Estimated by a model fitted to DFT

Task: estimate the ML-r2SCAN+rVV10 result for hexagonal Pm(0001) on cubic InTe(111).
Answer: ideal work of separation 2.2 J m⁻²

Task: estimate the ML-r2SCAN+rVV10 result for rhombohedral Mo$_{3}$Te$_{4}$(11$\bar{2}$0) on cubic Cu(111).
Answer: ideal work of separation 1.04 J m⁻²

Task: estimate the ML-r2SCAN+rVV10 result for monoclinic Ni$_{3}$Sn$_{4}$(001) on cubic Y$_{2}$C$_{3}$(110).
Answer: ideal work of separation 2.17 J m⁻²

Q: What does ML-r2SCAN+rVV10 give for Pbcn FeAl3Si2(100) on Cmce Ba2PdF6(100) (remark: this method failed a lab check: work of separation)?
A: The ideal work of separation is 1.42 J m⁻².

Q: What does ML-r2SCAN+rVV10 give for R32 Ni3S2(10-11) on Cmcm Ta3N5(001) (remark: this method failed a lab check: work of separation)?
A: The ideal work of separation is 1.11 J m⁻².

Q: What does ML-r2SCAN+rVV10 give for hexagonal Os(10$\bar{1}$0) on tetragonal TiAl(110)?
A: The ideal work of separation is 5.33 J m⁻².

Q: What does ML-r2SCAN+rVV10 give for hexagonal Hf(10$\bar{1}$1) on orthorhombic Ga(111)?
A: The ideal work of separation is 3.28 J m⁻².

Task: estimate the ML-r2SCAN+rVV10 result for P6/mmm CoSn(20-21) on Fm-3m LaMg3(111).
Answer: ideal work of separation 2.47 J m⁻²

Task: estimate the ML-r2SCAN+rVV10 result for cubic RuAl(110) on trigonal Ba$_{3}$MgNb$_{2}$O$_{9}$(11$\bar{2}$0) (remark: this method failed a lab check: work of separation).
Answer: ideal work of separation 1.31 J m⁻²

Q: What does ML-r2SCAN+rVV10 give for P63/mcm Hf5Si3(10-10) on Pbam Ca2SnO4(101) (remark: this method failed a lab check: work of separation)?
A: The ideal work of separation is 2.34 J m⁻².

Task: estimate the ML-r2SCAN+rVV10 result for cubic InTe(111) on hexagonal CdSe(0001)B (remark: this method failed a lab check: work of separation).
Answer: ideal work of separation 0.68 J m⁻²

Q: What does ML-r2SCAN+rVV10 give for P4/mbm Hf3Si2(110) on R-3m PdCoO2(01-12)?
A: The ideal work of separation is 4.05 J m⁻².

Q: What does ML-r2SCAN+rVV10 give for cubic YH$_{2}$(111) on cubic LaMg$_{2}$(110)?
A: The ideal work of separation is 1.24 J m⁻².

Task: estimate the ML-r2SCAN+rVV10 result for hexagonal ThNi$_{2}$(0001) on cubic GaAs(111)B (remark: this method failed a lab check: work of separation).
Answer: ideal work of separation 3.08 J m⁻²

Q: What does ML-r2SCAN+rVV10 give for trigonal Ti$_{3}$O(0001) on tetragonal TaMoN(001)?
A: The ideal work of separation is 3.39 J m⁻².

Q: What does ML-r2SCAN+rVV10 give for tetragonal TaAs(001) on hexagonal ZnO(11$\bar{2}$0) (remark: this method failed a lab check: work of separation)?
A: The ideal work of separation is 2.83 J m⁻².